{"compound": "AlGaN2(0001) covered by TiAl3", "method": "ML-DFT (r2SCAN)", "interface energy [J/m²]": 0.13}
{"compound": "triclinic Li3NbO4", "space_group": "P-1", "system": "(001) facet, from the bulk band edges", "method": "ML-DFT (r2SCAN)", "ionization potential [eV]": 6.75}
{"compound": "amorphous Ge–P–S (31 at.% Ge, 45 at.% P and 24 at.% S)", "method": "ML-r2SCAN+rVV10", "remark": "a learned potential made the glass", "density [g/cm³]": 3.27}
{"compound": "TlAuS2", "space_group": "Cmcm", "system": "Au vacancy", "method": "ML-DD-RSH-CAM", "remark": "further charges may be stable", "transition level above valence band (0/-1) [eV]": 0.21}